Rough figures, taken from calculations and perturbed at random.

Q: What is the approximate r²SCAN impurity-vacancy binding energy (positive for attraction) for Cu migration by the vacancy mechanism in Ag (Fm-3m, fcc, on Ag's site, paired with a vacancy of Ag)? A: 0.0 eV.
The impurity-vacancy binding energy (positive for attraction) for diffusion of the Zr$_\text{Ru}$-V$_\text{Ru}$ complex in Ru, according to approximate r²SCAN, is 0.6 eV.
With exchange and correlation described by approximate r²SCAN, the impurity-vacancy binding energy (positive for attraction) for Ag migration by the vacancy mechanism in W (Im-3m, bcc, on W's site, paired with a vacancy of W) is about 0.55 eV.
If approximate r²SCAN is used for diffusion of the Au$_\text{Ni}$-V$_\text{Ni}$ complex in Ni, the resulting impurity-vacancy binding energy (positive for attraction) is about 0.35 eV.
According to approximate r²SCAN, the impurity-vacancy binding energy (positive for attraction) for diffusion of the Nb$_\text{Ni}$-V$_\text{Ni}$ complex in Ni equals 0.2 eV.
Method: approximate r²SCAN; property: impurity-vacancy binding energy (positive for attraction); structure: diffusion of the Ag$_\text{Ir}$-V$_\text{Ir}$ complex in Ir; value: 0.2 eV.
The impurity-vacancy binding energy (positive for attraction) that approximate r²SCAN assigns to diffusion of the Ni$_\text{W}$-V$_\text{W}$ complex in W is about 0.30 eV.
In the case of diffusion of the Mn$_\text{Pt}$-V$_\text{Pt}$ complex in Pt (remark: In r2SCAN the guest polarises the host, so that the supercell has 16 Bohr magnetons at the lowest form, and 8 at the saddle), the impurity-vacancy binding energy (positive for attraction) from approximate r²SCAN is -0.03 eV.
Within the approximate r²SCAN approximation, the impurity-vacancy binding energy (positive for attraction) for diffusion of the Zr$_\text{Ta}$-V$_\text{Ta}$ complex in bcc Ta (Im$\bar{3}$m) takes the value 0.52 eV.
In the case of Mo migration by the vacancy mechanism in Ti (P63/mmc, hcp, on Ti's site, paired with a vacancy of Ti), the impurity-vacancy binding energy (positive for attraction) from approximate r²SCAN is about 0.19 eV.
Note on diffusion of the Co$_\text{Rh}$-V$_\text{Rh}$ complex in Rh: impurity-vacancy binding energy (positive for attraction) with approximate r²SCAN is about -0.04 eV.
For reference, the approximate r²SCAN impurity-vacancy binding energy (positive for attraction) for diffusion of the Ni$_\text{Ag}$-V$_\text{Ag}$ complex in Ag is -0.04 eV.
The table lists the approximate r²SCAN impurity-vacancy binding energy (positive for attraction) for diffusion of the Mg$_\text{Mo}$-V$_\text{Mo}$ complex in Mo as about 0.13 eV.
In the approximate r²SCAN description of diffusion of the Zn$_\text{Nb}$-V$_\text{Nb}$ complex in Nb, the impurity-vacancy binding energy (positive for attraction) is 0.33 eV.
The approximate r²SCAN prediction for the impurity-vacancy binding energy (positive for attraction) of diffusion of the Ta$_\text{Rh}$-V$_\text{Rh}$ complex in Rh is about -0.06 eV.
